Machine-learning estimates, not calculations

* hexagonal HfB2 (11-20) on top of hexagonal Be (10-10): ML-predicted r2SCAN+rVV10 W_sep 4.21 J/m2
* Ni (001) on ZrSi (111): ML-predicted r2SCAN+rVV10 (remark: this method has passed no lab check, and failed one on pairs that react) W_sep 4.13 J/m2